Formula  Space group  Theory  Spacing between the uppermost valence band and the next one of like spin [eV]
Tl9GeMo4F24  P1  ML-r2SCAN+U  0.11